Estimates, from a fitted model

Columns: ML-estimated band gap [electronvolts]; ML-estimated bulk modulus [gigapascals]; ML-estimated melting temperature [K]; ML-estimated highest phonon frequency [cm-1]
AgCd1.4Zn0.6AlTe4 | 1.8, 43.3, 1200, 310
Cu2KBCl2O3 | 3.0, 29.6, 970, 1300
Li2.1Na0.9TlO2 | 2.7, 39.7, 890, 570
MgCl0.3F1.7 | 9.9, 84, 1400, 560
Sm3InO6 | 4.3, 144, 2400, 590
Mg4O3Se | 5.3, 117, 2300, 500
Rb2NaYI6 | 3.7, 12.3, 880, 170
Te0.4W0.6O2 | 2.0, 61, 1100, 890
As0.7P0.3Cl3 | 3.8, 8.2, 280, 510
Sc2(CO3)3 | 5.8, 56, 1200, 1700
AgSc2Se3I | 1.4, 49.3, 1400, 280
Sc3Te2Se1.56O0.44 | 0.60, 55, 1700, 370
O0.47S0.53 | 3.4, 8.5, 290, 920
Mg0.41Zn0.59O | 4.2, 130, 2100, 610
Bi2Te2.87Se0.13 | 0.19, 35.4, 850, 140
Na0.6K0.4H | 5.0, 18.2, 760, 660
ScZn0.1Fe0.9O3 (R3c, No. 161) | 2.3, 189, 1900, 690
HgGe0.1Ga1.9Te4 | 1.2, 32.3, 980, 230
CsPrGa2Te5 | 1.2, 18.5, 1100, 230
SrMnSn2O6 | 2.4, 147, 1800, 690
TaKAs2Se6 | 1.3, 19.1, 880, 300
BaAl2Se4 | 4.2, 31.9, 1500, 420
Ba0.85Zn0.15HgSe2 | 1.5, 38.4, 1200, 220
GaBa2Te4 | 1.0, 25.8, 1300, 220